Machine-learning estimates, not calculations

4H-SiC in P63mc, complex of F occupying one C site and the Li_i defect at nearest-neighbour separation by ML-HSE06 (remark: shallow levels aren't counted) => transition level for +1/0 relative to the VBM 2.25 eV
wurtzite ZnO in P63mc, Zr on Zn's site next to interstitial Cu by ML-predicted HSE06 => binding energy for Zr_Zn(+2) + Cu_i(+2) → Zr_Zn–Cu_i(+4) -1.63 eV
α-Al2O3, Cd_i in charge state 0 by ML-predicted r2SCAN => energy barrier for diffusion (excluding formation) 1.36 eV
MgO in Fm-3m, interstitial rhenium diffusion, rock-salt, charge +2 by surrogate HSE06 => migration barrier 1.27 eV
β-Ga2O3, one Sc atom in place of a host Ga atom and an extra Li atom between lattice sites side by side by estimated HSE06 => stabilization energy of the pair in Sc_Ga(0) + Li_i(+1) → Sc_Ga–Li_i(+1) 0.06 eV
beta-Si3N4, Ba_Si-Li_i complex by estimated HSE06 (remark: shallow levels aren't counted) => position of the +1/0 level above the VBM 1.26 eV
h-BN in P63/mmc, O_N substitution beside an As atom occupying a B site by ML-HSE06 => pair binding energy for a Fermi level at mid-gap 1.34 eV
bixbyite In2O3, Sn on the In sublattice with Ca substituting for In as its nearest neighbour by ML-HSE06 (remark: shallow levels aren't counted) => E(+1/0) − E_VBM 0.36 eV
monoclinic ZrO2, Nb_Zr-W_Zr pair by ML-HSE06 (remark: shallow levels aren't counted) => transition level above valence band (0/-1) 4.42 eV
A-type La2O3, nearest-neighbor pair of Sr replacing a La atom and Se substituting for O by ML-HSE06 => binding energy associated with Se_O(0) + Sr_La(-1) → Se_O–Sr_La(-1) 0.21 eV
wurtzite GaN in P63mc, indium in place of one gallium atom paired with lanthanum at a gallium site by ML-estimated HSE06 => stabilization energy of the pair in In_Ga(0) + La_Ga(+1) → In_Ga–La_Ga(+1) -0.01 eV
CuAu-I ordered InGaAs2 in P-4m2, nearest-neighbour pair of substitutional Re on the In site and Zn at a site normally held by In, an ordered alloy by ML-predicted HSE06 (remark: shallow levels aren't counted) => transition level below conduction band (+1/0) 0.26 eV
CdTe in F-43m, Cu migration by the vacancy mechanism, zinc-blende, on Cd's site, paired with a vacancy of Cd, charge -3 by ML-estimated HSE06 => long-range migration barrier 1.32 eV
monoclinic HfO2 in P21/c, nearest-neighbor pair of substitutional zirconium on the hafnium sublattice and a Li_Hf substitution by estimated HSE06 => charge-conserving binding energy for Li_Hf(0) + Zr_Hf(0) → Li_Hf–Zr_Hf(0) 0.06 eV
bulk 2H-MoS2, substitutional Nb on the Mo site and La occupying one Mo site side by side by ML-predicted HSE06 (remark: shallow levels aren't counted) => position of the -1/-2 level above the VBM 0.78 eV
silicon, Au on Si's site next to interstitial N by estimated HSE06 (remark: shallow levels aren't counted) => transition level for +1/0 relative to the VBM 0.13 eV
germanium, As_Ge substitution paired with a chromium atom at an interstitial site by estimated HSE06 => energy released by the reaction As_Ge(+1) + Cr_i(0) + e⁻ → As_Ge–Cr_i(0) 0.26 eV
hafnon, HfSiO4, Co_i interstitial paired with a Ni atom at an interstitial site by ML-predicted HSE06 (remark: shallow levels aren't counted) => ε(+3/+2) above the valence band maximum 2.5 eV
cubic BAs in F-43m, Ti_B-C_i complex by surrogate HSE06 (remark: shallow levels aren't counted) => thermodynamic +1/0 level above the valence band 1.01 eV
wurtzite BeO in P63mc, single B atom replacing Be paired with the Ge-on-Be substitution at nearest-neighbour distance by estimated HSE06 (remark: shallow levels aren't counted) => thermodynamic -1/-3 level above the valence band 8.17 eV
α-quartz GeO2 in P3121, Br_O substitutional defect and the N-on-O substitution on neighbouring sites by ML-predicted HSE06 (remark: shallow levels aren't counted) => transition level above valence band (+3/+2) 0.46 eV
zinc-blende AlAs in F-43m, substitutional Zr on the Al site paired with N on the As sublattice at nearest-neighbour distance by ML-predicted HSE06 => binding energy (positive if they attract) (N_As(0) + Zr_Al(0) → N_As–Zr_Al(0)) 0.61 eV
2H-WSe2 in P63/mmc, C_W-Cu_W complex by ML-predicted HSE06 => fixed-charge binding energy for C_W(0) + Cu_W(0) → C_W–Cu_W(0) 0.59 eV
α-quartz SiO2, Ca_Si-Ge_Si pair by surrogate HSE06 => binding energy of the 0 complex 0.44 eV
zinc-blende ZnS in F-43m, B on Zn's site next to Mo on Zn's site by ML-estimated HSE06 => binding energy (attraction positive) for B_Zn(+1) + Mo_Zn(-1) → B_Zn–Mo_Zn(0) 0.7 eV
crystalline InGaZnO4, with Ga and Zn ordered in rows, As-on-In substitution directly beside the Ag-on-In substitution by ML-estimated HSE06 (remark: shallow levels aren't counted) => +2/+1 charge-state transition energy above the VBM 0.16 eV
Si2N2O in Cmc21, tantalum migration by the interstitial mechanism, orthorhombic, charge +1 by ML-estimated r2SCAN => diffusion barrier 0.88 eV
zircon, ZrSiO4, Be on Si's site next to Y on Zr's site by ML-HSE06 (remark: shallow levels aren't counted) => transition level below conduction band (+1/0) 6.02 eV
zinc-blende GaP, As on the Ga sublattice directly beside substitutional Fe on the Ga site by ML-predicted HSE06 => fixed-charge binding energy for As_Ga(+2) + Fe_Ga(0) → As_Ga–Fe_Ga(+2) 0.09 eV
wurtzite AlN, substitutional tin on the aluminum sublattice paired with interstitial manganese by ML-predicted HSE06 (remark: shallow levels aren't counted) => position of the +2/+1 level above the VBM 2.56 eV
Hf0.5Zr0.5O2 in hafnia's polar orthorhombic form, with Hf and Zr in alternate (001) planes, Li_Zr-V_Zr complex by ML-predicted HSE06 => reaction energy gain for Li_Zr(0) + v_Zr(0) → Li_Zr–v_Zr(0) 1.44 eV
rhombohedral perovskite LaAlO3, nearest-neighbor pair of a V_O vacancy and Zn on the La site by ML-HSE06 (remark: shallow levels aren't counted) => +2/+1 charge-state transition energy above the VBM 0.37 eV